Surrogate-model predictions for possibly hypothetical materials (not calculations).

Calculations on a neutral O vacancy in CdLa3Al2Zr2O12 [P1] (O-rich) with ML-r²SCAN yield a formation energy E_f of 5.09 eV.

Calculations on PdGa on diamond(110) with ML-r²SCAN yield an interfacial energy of 4.47 J/m².

Calculations on an ytterbium-for-silver substitution (YbAg) in monoclinic Ag₄Rb₂S₃ [C2/m] (at the chemical potential limit most favorable to the defect) with ML-r2SCAN with HSE06 band edges (remark: further charges may be stable) yield a defect formation enthalpy with the Fermi energy at midgap of 1.13 eV.

With ML-r²SCAN, we obtain for tetragonal Ni₉Fe₅Al₂As₅ [P4/mmm] a formation energy of -0.21 eV atom⁻¹.